ML-DFT (r2SCAN) predicts that Ni5Ta3O12 (R-3) has a plasma frequency ω_p of 0.73 eV.

ML-DFT (r2SCAN) gives Cu2 In1 Th1 (Fm-3m) a plasma frequency ω_p of 4.52 eV.

ML-DFT (r2SCAN) predicts that La8 Ni1 Rh5 (I-4) has a plasma frequency ω_p of 2.14 eV.

ML-DFT (r2SCAN) gives Co1 Ir1 Sn1 Y2 (Imm2) a plasma frequency ω_p of 2.85 eV.

ML-DFT (r2SCAN) predicts that C3 Nb2 Pt1 Y4 Zn2 (C2/c) has a plasma frequency ω_p of 2.15 eV.

ML-DFT (r2SCAN) predicts that Ni3 Y2 (Immm) has a plasma frequency ω_p of 3.44 eV.

ML-DFT (r2SCAN) gives CaNiAl2 (Cmcm) a plasma frequency ω_p of 4.67 eV.

an ML model of the bands' velocities (r2SCAN, with PBEsol's spin-orbit correction) gives Ba3 Rb1 Si4 (Pmmn) a Drude plasma frequency calculated with r2SCAN of 1.75 eV.

ML-DFT (r2SCAN) predicts that Rh9Ir2Pd (P4/mmm) has a plasma frequency ω_p of 7.17 eV.

ML-DFT (r2SCAN) gives TiAsSe (Immm) a plasma frequency ω_p of 1.34 eV.

ML-DFT (r2SCAN) predicts that Al1 N2 Zr4 (Cmcm) has a plasma frequency ω_p of 3.24 eV.

ML-DFT (r2SCAN) predicts that Cd1 Co1 Ir2 (Cmm2) has a plasma frequency ω_p of 4.46 eV.

ML-DFT (r2SCAN) predicts that YbAgIn (Fddd) has a plasma frequency ω_p of 3.27 eV.

ML-DFT (r2SCAN) gives Ca4 Ge2 Sb1 (R-3m) a plasma frequency ω_p of 2.28 eV.

ML-DFT (r2SCAN) predicts that Ba3 Ca3 Cu2 Pt8 Zn2 (C2/m) has a plasma frequency ω_p of 2.73 eV.

ML-DFT (r2SCAN) predicts that Gd1 Rh3 Sb2 (C2/m) has a plasma frequency ω_p of 2.15 eV.

ML-DFT (r2SCAN) predicts that Ti5MoNi4 (P4/mmm) has a plasma frequency ω_p of 3.85 eV.

ML-DFT (r2SCAN) predicts that Ce3 P5 (Cmcm) has a plasma frequency ω_p of 1.49 eV.

ML-DFT (r2SCAN) predicts that Ir2 Mn1 W3 (P4/mmm) has a plasma frequency ω_p of 5.40 eV.

ML-DFT (r2SCAN) gives C4 Mo1 Ti2 Zr1 (P2/m) a plasma frequency ω_p of 4.28 eV.

ML-DFT (r2SCAN) predicts that Al1 Hf1 Mn1 V2 Y1 (C2) has a plasma frequency ω_p of 1.58 eV.

ML-DFT (r2SCAN) predicts that Cu19 Ge16 (P1) has a plasma frequency ω_p of 4.01 eV.

ML-DFT (r2SCAN) predicts that Nb5 Zn1 (Cmmm) has a plasma frequency ω_p of 4.83 eV.

ML-DFT (r2SCAN) gives InSc (Pm-3m) a plasma frequency ω_p of 4.25 eV.

ML-DFT (r2SCAN) predicts that Fe2MnAl (Immm) has a plasma frequency ω_p of 3.72 eV.

ML-DFT (r2SCAN) predicts that Pd4Au3Bi4 (Pbam) has a plasma frequency ω_p of 4.01 eV.

ML-r2SCAN+rVV10 gives BaCuGa3 (Cmcm) a plasma frequency ω_p of 4.69 eV.

ML-DFT (r2SCAN) predicts that Al1 Mn6 Pt2 (P-62m) has a plasma frequency ω_p of 2.93 eV.

ML-DFT (r2SCAN) predicts that Al2 Ir1 Mn7 Pt12 (R3m) has a plasma frequency ω_p of 2.94 eV.

ML-DFT (r2SCAN) predicts that Al3 Ca2 Zn5 (Ibam) has a plasma frequency ω_p of 5.43 eV.

ML-DFT (r2SCAN) predicts that Ba1 Ca2 Ni1 (P4bm) has a plasma frequency ω_p of 2.04 eV.

ML-DFT (r2SCAN) predicts that Al1 Ir1 V1 (Pmmm) has a plasma frequency ω_p of 3.88 eV.